Approximate values from a learned model for real and hypothetical materials (not simulated directly)

As3 Co1 Cu2 Ge1 in Pc; ML-r2SCAN+rVV10; plasma frequency ω_p 3.32 eV
B6 Nb2 Ta2 Y1 in Cmmm; ML-r2SCAN meta-GGA; plasma frequency ω_p 3.64 eV
Ir1 P2 Rh1 Sr1 in I-4m2; ML-r2SCAN meta-GGA; plasma frequency ω_p 4.06 eV
In3GaAg8As12 in R3m; ML-r2SCAN meta-GGA; plasma frequency ω_p 2.41 eV
Ag2 Ni3 Te2 in P42_12; ML-r2SCAN+rVV10; plasma frequency ω_p 2.77 eV
Ga1 Pd2 Si1 in Cmcm; ML-r2SCAN meta-GGA; plasma frequency ω_p 5.42 eV
In4 Sn4 Th3 in Immm; ML-r2SCAN meta-GGA; plasma frequency ω_p 3.60 eV
Nb3Fe3C in Fd-3m; ML-r2SCAN meta-GGA; plasma frequency ω_p 1.97 eV
Gd2 Ge2 Ni1 Zn4 in I4/mmm; ML-r2SCAN meta-GGA; plasma frequency ω_p 3.41 eV
Ag3 Ge10 Mn3 Sr4 in C2/m; ML-r2SCAN meta-GGA; plasma frequency ω_p 2.23 eV
Ca2 Ga8 La1 Pt4 Zn3 in I-4m2; ML-r2SCAN meta-GGA; plasma frequency ω_p 4.06 eV
V4 Zn1 in C2/m; ML-r2SCAN meta-GGA; plasma frequency ω_p 2.85 eV
Pd1 Pt3 Sb2 in C2/m; ML-r2SCAN meta-GGA; plasma frequency ω_p 3.79 eV
Ag5 Au5 Mg1 in P-1; ML-r2SCAN meta-GGA; plasma frequency ω_p 7.04 eV
Pt4 Sn3 Sr2 in P-6m2; ML-r2SCAN meta-GGA; plasma frequency ω_p 4.39 eV
Al1 La3 in P6_3/mmc; ML-r2SCAN meta-GGA; plasma frequency ω_p 3.24 eV
Au4 Lu3 Sc2 in Cmce; ML-r2SCAN meta-GGA; plasma frequency ω_p 2.44 eV
Bi3 Hf2 Pd1 in P-4m2; ML-r2SCAN meta-GGA; plasma frequency ω_p 3.98 eV
Hf1 Pd5 Rh1 in P4/mmm; ML-r2SCAN meta-GGA; plasma frequency ω_p 4.23 eV
LaRh2Ti10 in Cmcm; ML-r2SCAN meta-GGA; plasma frequency ω_p 1.82 eV
NbNiAuAl in Pbcm; ML-r2SCAN meta-GGA; plasma frequency ω_p 4.02 eV
Se1 Te3 Y1 in R3m; ML-r2SCAN+rVV10, from the Fermi surface; directionally averaged Drude plasma energy 3.87 eV
Ba2AgPN in P21/m; ML-r2SCAN meta-GGA; plasma frequency ω_p 2.10 eV
Ca2 Ga1 Sc1 in Amm2; ML-r2SCAN meta-GGA; plasma frequency ω_p 2.17 eV